{"formula": "amorphous Fe89Al11 oxide", "xc": "ML-r2SCAN+rVV10", "remark": "a learned potential made the glass", "mass density ρm [g/cc]": 4.96}